Machine-learning estimates, not calculations

With ML-HSE06, we obtain for Al on Hf's site next to interstitial N in HfO2 in Pca21 (remark: shallow levels aren't counted) a -1/-2 level below the conduction band minimum of 3 eV.